ML-r2SCAN meta-GGA gives GaRh₄NbHf₄ (space group Cmmm) a net spin moment of 0.00 Bohr magnetons per atom.